Formula, Method, Remark, Work of separation (WoS) [J m⁻²]
"hexagonal Nb₃Se₄(10-10) on top of loellingite FeAs₂(101), coincidence cell 2", ML-r2SCAN+rVV10, this method failed a lab check, 1.51